- SrBaTeS in R3m: ML-r2SCAN+rVV10 hole mass (in the ab plane) 0.70 m_e
- Zn2Al4CaSrS10 in P3m1: ML-DFT-r2SCAN hole mass (in the ab plane) 0.77 m_e
- Fr3BrCl2 in P-3m1: ML-r2SCAN+rVV10 hole mass (in the ab plane) 5.8 m_e
- BaSnSi4O10 in P4/nmm: ML-r2SCAN+U hole mass (in the ab plane) 5.2 m_e
- ReY2O6 in P42/mnm: ML-r2SCAN+U hole mass (in the ab plane) 7.0 m_e
- Cs3LiCr2F9 in P4bm: ML-DFT-r2SCAN hole mass (in the ab plane) 27.8 m_e
- VCuAg2Te4 in P-42m: ML-r2SCAN+rVV10 hole mass (in the ab plane) 0.51 m_e
- Mg6TlSe4Br5 in I4/m: ML-r2SCAN+rVV10 hole mass (in the ab plane) 1.37 m_e
- Ta2RuPtSn2 in I-42d: ML-DFT-r2SCAN hole mass (in the ab plane) 0.85 m_e
- Tl2NaKBr8 in I-4m2: ML-r2SCAN+rVV10 hole mass (in the ab plane) 3.03 m_e
- Sr4GeSbAs3 in I-4m2: ML-DFT-r2SCAN hole mass (in the ab plane) 0.60 m_e
- Na2TeCl6 in R-3: ML-r2SCAN+rVV10 hole mass (in the ab plane) 6.5 m_e
- YPO4 in I41/amd: ML-DFT-r2SCAN hole mass (in the ab plane) 2.16 m_e
- In2CuKSe4 in I-4: ML-r2SCAN+rVV10 hole mass (in the ab plane) 1.26 m_e
- layered perovskite TiLaKO4: ML-DFT-r2SCAN hole mass (in the ab plane) 2.98 m_e
- CsAsCl6 in R-3m: ML-r2SCAN+rVV10 hole mass (in the ab plane) 2.25 m_e
- TiHTeBr in R3m: ML-r2SCAN+rVV10 hole mass (in the ab plane) 0.71 m_e
- KIn3S2O14H6 in R-3m: ML-DFT-r2SCAN hole mass (in the ab plane) 2.23 m_e
- SrIn2C2 in P-3m1: ML-DFT-r2SCAN hole mass (in the ab plane) 0.57 m_e
- Ga3LiAs2Te2 in P-4m2: ML-r2SCAN+rVV10 hole mass (in the ab plane) 0.36 m_e
- Pb3SrSe4 in I4/mmm: ML-r2SCAN+rVV10 hole mass (in the ab plane) 0.143 m_e
- IrAlS3 in R-3: ML-r2SCAN+rVV10 hole mass (in the ab plane) 1.32 m_e
- V2YDyO8 in I-4m2: ML-DFT-r2SCAN hole mass (in the ab plane) 3.8 m_e
- Al2MgSrAs6 in P63/mmc: ML-DFT-r2SCAN hole mass (in the ab plane) 0.65 m_e